Rough figures, taken from calculations and perturbed at random

SiC, Mg_int with charge +2, 4H by approximate HSE06 => diffusion barrier (within the (0 0 1) plane) 2.31 eV
zinc-blende GaP, Te substituting for P beside Mg at a Ga site by approximate HSE06 => charge-neutral pair binding energy 2.55 eV